In2Zr5Sc [No. 55] / ML-r²SCAN / bulk modulus: 92 GPa
PbTiO3/LaAl0.5Y0.5O3 on Sr0.5Pb0.5TiO3(001) / an ML model of a dielectric-dependent hybrid with spin–orbit coupling (remark: this method failed a lab check) / valence band offset of the first layer with respect to the second layer: 1.20 eV